Predictions of a model fitted to DFT for possibly hypothetical materials (not calculations).

[ML-r²SCAN+rVV10 shifted to the HSE06 gap] SnSe (R3m): birefringence in the long-wavelength limit = 0.208
[ML-r²SCAN+rVV10] GeAs2S6 (No. 146): frequency of the uppermost LO branch as q → 0 = 429 cm-1
[ML-r2SCAN] Ra3WO6 (radium tungsten oxide) (No. 12), (100) surface plane, from the bulk band edges: electron affinity χ = 1.10 eV
[ML-r2SCAN] TlB3S6 (No. 72): slope of E_g versus pressure = -11 meV/GPa
[ML-r2SCAN] CaZrPdAu (F-43m): lowest bulk plasmon energy = 11.5 eV
[ML-r²SCAN+rVV10] Sr2Rh3PtBi4 (P-4m2): ρλ along the most favorable axis = 12.3 ×10⁻¹⁶ Ω m²
[ML-r²SCAN+rVV10] LaY3Te6 (lanthanum yttrium telluride) (No. 11): m*_h,∥c = 0.44 m₀
[ML-r2SCAN] CuAu6 (R-3m): minimum unscreened plasma energy over polarizations = 8.47 eV